Within ML-DFT-r2SCAN, V2Ta2TiB6 in Cmmm, No. 65 is found to have a S-wave velocity V_S of 5.20 km s⁻¹.
Within ML-DFT-r2SCAN, CuSmAs2 in Cmce, No. 64 is found to have a ρ·λ of 25.3 ×10⁻¹⁶ Ω m².
Bi4Pt3S2 in P31m, No. 157 was studied in ML-r2SCAN+rVV10, where its S-wave velocity V_S equals 1.23 km s⁻¹.
Sr5Ba10Sb9F3 in P21/c, No. 14 (temperature: 300 K) was studied in ML-r2SCAN+rVV10, where its lattice contribution to the thermal conductivity equals 0.66 W/(m·K).
Cu3K2RbP2 in R-3m, No. 166 was studied in ML-DFT-r2SCAN, where its magnetic moment equals 0.000 μB/atom.
Within ML-DFT-r2SCAN, SrFe4Pd9PtRh in I4/mmm is found to have a Poisson's ratio of 0.342.
Within ML-r2SCAN+rVV10, Eu2SiO3Cl2 in I4/m, No. 87 (temperature: 300 K) is found to have a percentage contribution of tunneling to thermal conductivity of 32.5.
Within ML-DFT-r2SCAN, Sn3Ni5 in Cmmm, No. 65 is found to have a R at λ = 650 nm of 54.6 %.